Machine-learning estimates, not calculations

cubic NiMnSb(110)/monoclinic AlWO4(20-1) by ML-predicted r²SCAN+rVV10 (remark: this method failed a lab check: work of separation) => W_sep 1.22 J m-2
orthorhombic Co2Si(100)/tetragonal MnPt(110) by ML-predicted r²SCAN+rVV10 => W_sep 4.25 J m-2
cubic SrHg(100)/hexagonal Er(10-10) by ML-predicted r²SCAN+rVV10 => W_sep 1.96 J m-2
tetragonal CuAlSe2(110)/orthorhombic SrZnO2(101) by ML-predicted r²SCAN+rVV10 => W_sep 0.99 J m-2
orthorhombic FeAl6(100)/monoclinic Cu2SiS3(010) by ML-predicted r²SCAN+rVV10 (remark: this method failed a lab check: work of separation) => W_sep 1.17 J m-2
cubic RuS2(100)/cubic NaCl(100) by ML-predicted r²SCAN+rVV10 => W_sep 0.57 J m-2
cubic PdCu3(110)/cubic Tm2O3(110) by ML-predicted r²SCAN+rVV10 (remark: this method failed a lab check: work of separation) => W_sep 1.86 J m-2
P6/mmm NdGa2(10-12) on Pnma SrHfO3(010) by ML-predicted r²SCAN+rVV10 (remark: this method failed a lab check: work of separation) => W_sep 1.78 J m-2
K(110) coating on SnO2-terminated BaSnO3(001) by ML-predicted r²SCAN+rVV10 (remark: this method failed a lab check: a work of adhesion's change between two substrates) => W_sep 1.71 J m-2
monoclinic Cu6Sn5(001)/cubic Ta(110) by ML-predicted r²SCAN+rVV10 => W_sep 3.34 J m-2
I-42m Cu2HgGeS4(110) on F-43m ZrCoBi(110) by ML-predicted r²SCAN+rVV10 => W_sep 1.92 J m-2
tetragonal LaOBr(001)/monoclinic ZrSe3(001) by ML-predicted r²SCAN+rVV10 => W_sep 0.19 J m-2
tetragonal Sn(110)/cubic BeSe(110) by ML-predicted r²SCAN+rVV10 (remark: this method failed a lab check: work of separation) => W_sep 0.4 J m-2
Fm-3m HoAs(100) on P6/mmm LaCu2(10-11) by ML-predicted r²SCAN+rVV10 => W_sep 1.62 J m-2
orthorhombic CrB4(001)/monoclinic MoO2(10-1) by ML-predicted r²SCAN+rVV10 => W_sep 2.9 J m-2
hexagonal Tm(0001)/hexagonal Ta5N6(0001) by ML-predicted r²SCAN+rVV10 => W_sep 3.33 J m-2
hexagonal MoP(0001)/tetragonal TiAl(101) by ML-predicted r²SCAN+rVV10 => W_sep 4.87 J m-2
hexagonal YGa2(10-11)/tetragonal La2O2Te(101) by ML-predicted r²SCAN+rVV10 (remark: this method failed a lab check: work of separation) => W_sep 0.91 J m-2
orthorhombic YGe3(010)/tetragonal AlInAs2(100) [zincblende (110)] by ML-predicted r²SCAN+rVV10 (remark: this method failed a lab check: work of separation) => W_sep 1.48 J m-2
orthorhombic ZrGe2(010)/tetragonal Cu2ZnGeTe4(001) by ML-predicted r²SCAN+rVV10 (remark: this method failed a lab check: work of separation) => W_sep 1.77 J m-2
hexagonal Mg(0001)/cubic LaPt2(110) by ML-predicted r²SCAN+rVV10 => W_sep 2.43 J m-2
orthorhombic Nb5B6(010)/orthorhombic PbCl2(001) by ML-predicted r²SCAN+rVV10 (remark: this method failed a lab check: work of separation) => W_sep 1.63 J m-2
Pm-3m LaZn(110) on P4/mmm FePt(101) by ML-predicted r²SCAN+rVV10 => W_sep 3.14 J m-2
cubic YZn(100)/orthorhombic Y4C5(110) by ML-predicted r²SCAN+rVV10 => W_sep 2.29 J m-2